Values estimated by a neural network for materials that may not exist (not simulated directly).

Calculations on the Xe(111) (Fm-3m)/Sr<sub>3</sub>As<sub>4</sub>(110) (Fdd2) heterojunction with ML-r2SCAN+rVV10 with HSE06 band edges yield a valence band offset (Xe relative to Sr<sub>3</sub>As<sub>4</sub>) of -4.55 eV.
Calculations on the Ge<sub>2</sub>ON<sub>2</sub>(100) (Cmc2<sub>1</sub>)/Cu<sub>2</sub>CdSnS<sub>4</sub>(103) (I-42m) heterojunction, coincidence cell 3 with ML-r2SCAN+rVV10 with HSE06 band edges yield a valence band offset (Ge<sub>2</sub>ON<sub>2</sub> relative to Cu<sub>2</sub>CdSnS<sub>4</sub>) of -2.06 eV.
Calculations on the CsCl(110) (Pm-3m)/MgCN<sub>2</sub>(01-12) (R-3m) heterojunction with ML-r2SCAN+rVV10 with HSE06 band edges yield a valence band offset (CsCl relative to MgCN<sub>2</sub>) of -1.26 eV.
With ML-r2SCAN+rVV10 with HSE06 band edges, we obtain for I-42d ZnGeAs2(110) on C2221 BaNb2O6(010), fit 2 a valence band offset (ZnGeAs<sub>2</sub> relative to BaNb<sub>2</sub>O<sub>6</sub>) of 3.76 eV.
Calculations on the Al<sub>2</sub>O<sub>3</sub>(0001) (R-3c)/Sr<sub>3</sub>V<sub>2</sub>O<sub>8</sub>(0001) (R-3m) heterojunction with ML-r2SCAN+rVV10 with HSE06 band edges yield a valence band offset (Al<sub>2</sub>O<sub>3</sub> relative to Sr<sub>3</sub>V<sub>2</sub>O<sub>8</sub>) of -0.15 eV.
Calculations on the Na<sub>2</sub>S(111) (Fm-3m)/BiFeO<sub>3</sub>(11-20) (R3c) heterojunction with ML-r2SCAN+rVV10 with HSE06 band edges yield a valence band offset (Na<sub>2</sub>S relative to BiFeO<sub>3</sub>) of 0.56 eV.
With ML-r2SCAN+rVV10 with HSE06 band edges, we obtain for the BaAu<sub>2</sub>P<sub>4</sub>(011) (Fddd)/Ba<sub>3</sub>Nb<sub>2</sub>O<sub>8</sub>(01-12) (R-3m) heterojunction a valence band offset (BaAu<sub>2</sub>P<sub>4</sub> relative to Ba<sub>3</sub>Nb<sub>2</sub>O<sub>8</sub>) of 3.42 eV.
Calculations on the HfO<sub>2</sub>(100) (P4<sub>2</sub>/nmc)/CuGaSe<sub>2</sub>(110) (I-42d) heterojunction, coincidence cell 2 with ML-r2SCAN+rVV10 with HSE06 band edges yield a valence band offset (HfO<sub>2</sub> relative to CuGaSe<sub>2</sub>) of -3.38 eV.
With ML-r2SCAN+rVV10 with HSE06 band edges, we obtain for the ZnSe(110) (F-43m)/Cu<sub>2</sub>MgSiS<sub>4</sub>(010) (Pmn2<sub>1</sub>) heterojunction a valence band offset (ZnSe relative to Cu<sub>2</sub>MgSiS<sub>4</sub>) of -0.12 eV.
Calculations on the LiF(100) (Fm-3m)/CuAlS<sub>2</sub>(101) (I-42d) heterojunction with ML-r2SCAN+rVV10 with HSE06 band edges yield a valence band offset (LiF relative to CuAlS<sub>2</sub>) of -5.08 eV.
Calculations on Fm-3m LiCl(100) on Fm-3m GeTe(100) with ML-r2SCAN+rVV10 with HSE06 band edges yield a valence band offset (LiCl relative to GeTe) of -3.63 eV.
Calculations on the RuIn<sub>3</sub>(101) (P4<sub>2</sub>/mnm)/GeO<sub>2</sub>(01-11) (P3<sub>2</sub>21) heterojunction with ML-r2SCAN+rVV10 with HSE06 band edges yield a valence band offset (RuIn<sub>3</sub> relative to GeO<sub>2</sub>) of 3.86 eV.